Learned estimates of DFT results for known or invented materials (not first-principles results)

When the (010) surface of InAgO3 in Cmc21 is calculated with ML-r2SCAN+rVV10, the predicted forbidden gap width at the crystal surface is 0.62 eV.
We ran ML-r²SCAN on a (311)-oriented Ca2AlVO6 surface in Fm-3m, #225 and found that its predicted forbidden gap width at the crystal surface is 1.46 eV.
We ran ML-r2SCAN+rVV10 on a (1110)-oriented Mg2Cu3O5 surface in I-4m2, #119 and found that its predicted forbidden gap width at the crystal surface is 0.35 eV.
We ran ML-r²SCAN on the (110) surface of ZnSiAs2 in I-42d and found that its predicted forbidden gap width at the crystal surface is 0.74 eV.
When a (023)-oriented BaLuTiB3O9 surface in P-1, #2 is calculated with ML-r²SCAN, the predicted forbidden gap width at the crystal surface is 2.72 eV.
We ran ML-r²SCAN on a (20-1)-oriented Sr3Si4PbO12 surface in C2, #5 and found that its predicted forbidden gap width at the crystal surface is 3.67 eV.
We ran ML-r²SCAN on the (111) surface of ZnCu3MoWO10 in Ibca and found that its predicted forbidden gap width at the crystal surface is 0.86 eV.
We ran ML-r²SCAN on the (001) surface of Zn3MgS4 in I-42m and found that its predicted forbidden gap width at the crystal surface is 2.99 eV.
When a (0001)-oriented BaZn(CO3)2 surface in R-3, #148 is calculated with ML-r²SCAN, the predicted forbidden gap width at the crystal surface is 4.20 eV.
When the (100) surface of BaY2MnO5 in Pnma is calculated with ML-r2SCAN+U, the predicted forbidden gap width at the crystal surface is 1.88 eV.
We ran ML-r²SCAN on a (11-20)-oriented surface of silver thioaluminate (AgAlS2) in R3c, #161 and found that its predicted forbidden gap width at the crystal surface is 2.16 eV.
When the (010) surface of BiAgSe2 in Pnma is calculated with ML-r2SCAN+rVV10, the predicted forbidden gap width at the crystal surface is 0.83 eV.